These calculated values have been blurred a little, so none is exact

## HfZrO4 (space group Pc), substitutional C on the O sublattice next to an Y_Zr substitution, an ordered alloy
approximate HSE06 results
binding energy of the pair in charge state -2: -0.52 eV